Machine-learning estimates for real and hypothetical materials:

SrLu2O4 (space group I41/a), (121) surface, from the bulk band edges by ML-HSE06 → ionization potential (IP) 6.02 eV
orthorhombic Ca8TiZn12Ge3 (100) surface (space group Pbcn) by ML-r2SCAN → work function 3.26 eV
tetragonal Mg2ZrO4 (space group P4322) by ML-r2SCAN (remark: without LO-TO splitting) → ω_max(Γ) 708 cm-1
trigonal CsZrReN4 (space group P-3) by ML-HSE06 → estimated Eg 2.95 eV
a-Lu0.7B0.3O1.5/Si interface by ML-r²SCAN with hybrid band edges (remark: a learned potential made the glass; this method failed a lab check) → conduction band offset (Lu0.7B0.3O1.5 relative to Si) 2.08 eV
Rb2TiSn3O9 (space group I-4) by ML-r2SCAN → optical dielectric constant calculated with r2SCAN 3.10
rhombohedral Bi2GeTe4(0001) covered by cubic Rb2PbCl6(111) by ML-r²SCAN+rVV10 with HSE06 band edges → valence band offset (Rb2PbCl6 relative to Bi2GeTe4) -2.23 eV
Y2TiSnO6 (space group R-3) by ML-HSE06 → high-frequency dielectric constant 5.00